Machine-learning estimates for real and hypothetical materials (not calculations).

formula & theory & remark & reversible work of separation per unit interface area [J/m2] \\
\hline
two-layer TaCoTe$_3$ & ML-r2SCAN+rVV10 & this method failed a lab check & 0.339 \\
two-layer NbRuS$_4$ & ML-r2SCAN+rVV10 & this method failed a lab check & 0.373 \\
two-layer PtTeS & ML-r2SCAN+rVV10 & this method failed a lab check & 0.359 \\
two-layer Ca$_3$Fe$_2$O$_5$Br$_2$ & ML-r2SCAN+rVV10 & this method failed a lab check & 0.300 \\
La2TiI2 homobilayer & ML-r2SCAN+rVV10 & this method failed a lab check & 0.257 \\
two-layer CsCSO$_3$F$_3$ & ML-r2SCAN+rVV10 & this method failed a lab check & 0.141 \\
two-layer Cr$_2$Te$_2$S & ML-r2SCAN+rVV10 & this method failed a lab check & 0.352 \\
two-layer TaSe$_3$ & ML-r2SCAN+rVV10 & this method failed a lab check & 0.381 \\
two-layer TaCoTe$_4$ & ML-r2SCAN+rVV10 & this method failed a lab check & 0.357 \\
bilayer MgS & ML-r2SCAN+rVV10 & this method failed a lab check & 0.290 \\
ZnIn$_2$O$_4$ bilayer (space group No. 186) & ML-r2SCAN+rVV10 & this method failed a lab check & 0.413 \\
two-layer W$_2$NiCl$_{10}$ & ML-r2SCAN+rVV10 & this method failed a lab check & 0.218 \\
two-layer MoO$_3$ & ML-r2SCAN+rVV10 & this method failed a lab check & 0.381 \\
bilayer NbCo2S3 & ML-r2SCAN+rVV10 & this method failed a lab check & 0.347 \\
bilayer WS2 & ML-r2SCAN+rVV10 & this method failed a lab check & 0.344 \\
bilayer Li2MoSe4 & ML-r2SCAN+rVV10 & this method failed a lab check & 0.226 \\